{"formula": "TiB2/CdTe(001) metal-semiconductor junction", "xc": "ML-r²SCAN", "interface energy [J/m²]": 2.22}
{"formula": "Zr3Au/diamond(111) metal-semiconductor junction", "xc": "ML-r²SCAN", "interface energy [J/m²]": 2.51}
{"formula": "Hf2Ni on AlN(000-1)", "xc": "ML-r²SCAN", "interface energy [J/m²]": 1.45}
{"formula": "Lu5Si3/Si(110) metal-semiconductor junction", "xc": "ML-r²SCAN", "interface energy [J/m²]": 0.83}
{"formula": "Ti3Ga/ZnS(001) metal-semiconductor junction", "xc": "ML-r²SCAN", "interface energy [J/m²]": -0.31}
{"formula": "WIr on diamond(110)", "xc": "ML-r²SCAN", "interface energy [J/m²]": 4.27}
{"formula": "MgIn/GaAs(110) metal-semiconductor junction", "xc": "ML-r²SCAN", "interface energy [J/m²]": 0.29}
{"formula": "Sr/AlGaN2(10-10) metal-semiconductor junction", "xc": "ML-r²SCAN", "interface energy [J/m²]": 0.31}
{"formula": "TaB2/Si(001) metal-semiconductor junction, with segregated Cl", "xc": "ML-r²SCAN", "interface energy [J/m²]": 1.24}
{"formula": "Zr3Cu4Si2/AlGaAs2(001) metal-semiconductor junction", "xc": "ML-r²SCAN", "interface energy [J/m²]": 0.37}
{"formula": "Ta3Sn/3C-SiC(001) metal-semiconductor junction", "xc": "ML-r²SCAN", "interface energy [J/m²]": 1.81}
{"formula": "EuSi2 on Ge(110)", "xc": "ML-r²SCAN", "interface energy [J/m²]": 0.11}
{"formula": "ScAs on ZnSe(110)", "xc": "ML-r²SCAN", "interface energy [J/m²]": -0.07}
{"formula": "Lu3Si5/ZnS(110) metal-semiconductor junction", "xc": "ML-r²SCAN", "interface energy [J/m²]": -0.49}
{"formula": "Ti3Rh5/diamond(001) metal-semiconductor junction", "xc": "ML-r²SCAN", "interface energy [J/m²]": 3.96}
{"formula": "BePd/F-terminated diamond(001) metal-semiconductor junction", "xc": "ML-r²SCAN", "interface energy [J/m²]": -2.84}